Estimates, from a fitted model

# ML-estimated volume per atom [Å^3]; ML-estimated thermal conductivity [W/(cm K)]; ML-estimated formation enthalpy [eV per atom]; ML-estimated Young's modulus [GPa]
Cs2H4Ni | 22.2 0.0115 -0.26 15.0
Sr2CoP2O9 | 13.12 0.0217 -2.8 95
K1.2Na0.8O2 | 15.94 0.0151 -1.3 52
CuSn0.92Pt0.08O6H6 | 8.62 0.0232 -1.2 72
Ba5As3BrO12 | 17.88 0.0162 -2.6 74
SrPrMg2O6 | 12.43 0.0278 -3.0 178
Ba2Co3S6Sb3I7 | 30.6 0.0060 -0.79 27.0
MnSb3NO6F4 | 13.69 0.0221 -1.8 79
Sn3IF5 | 21.5 0.0097 -2.0 19.9
Ba(TiGe)2 | 22.7 0.0266 -0.62 99
CsBi4F13 | 15.55 0.0069 -2.5 53
BaTi(VO4)2 | 14.86 0.0229 -2.9 91
K3FeP2 | 28.5 0.0216 -0.54 30.8
CsAsF6·H2S | 16.41 0.0067 -1.9 14.3
TaCa2BO6 | 11.89 0.0296 -3.2 177
LaCu2Bi2Se2O4 | 17.28 0.0121 -1.5 90